Estimates, from a fitted model

# ML-estimated formation enthalpy [eV/atom]; ML-estimated Debye temperature θ_D [kelvin]; ML-estimated volume per atom [Å³]; ML-estimated shear modulus G [GPa]
Zr5Ga3 (P63/mcm) = -0.58, 336, 20.2, 64
SbI5 = -0.17, 98.6, 44.0, 5.2
NaFeH2CO5 = -1.5, 442, 10.15, 27.2
S3W = -0.53, 212, 21.4, 20.2
Gd13Co = -0.10, 167, 32.1, 18.7
CaAlRuO4F = -2.7, 513, 11.46, 62
Ce3Ga = -0.39, 165, 28.4, 20.9
Hf8N = -0.55, 234, 20.0, 66
Ti4Ge = -0.40, 419, 16.67, 62
Ga3Pd = -0.41, 301, 16.70, 40.7
MnB28C4 = -0.14, 1164, 7.70, 163
Ga3Se4 = -0.9, 239, 24.5, 22.0
Lu0.25In0.75CoO2.982 = -1.8, 469, 10.23, 89
GaCu2 = -0.10, 340, 12.87, 48.7
CdNi2 = -0.02, 299, 13.46, 48.8
HfCo2Ni = -0.38, 354, 13.02, 76
PtAu = 0.03, 209, 15.83, 51
YbTl3 = -0.31, 124, 26.4, 15.0
TeH6Sn2I2 = -0.08, 126, 23.3, 5.3
Cs3PO4 (Pmn21) = -2.4, 190, 21.8, 11.8
Ca2SbN3 = -0.73, 449, 14.60, 59
GeSb2 = -0.03, 214, 27.1, 22.7
Cs3K6Ho2W3Br27 = -1.6, 124, 34.0, 6.4
Tl2S3 = -0.24, 142, 25.8, 10.0